ML-r²SCAN+D4 gives Ca1 Dy2 Pd3 Se3 Te4 [Cc, No. 9] a formation energy of -1.19 eV per atom.

ML-r²SCAN on a learned potential's paths gives Mg migration by the interstitial mechanism in MgSe [F-43m] (charge: 2, path: the easiest) a migration barrier of 0.89 eV.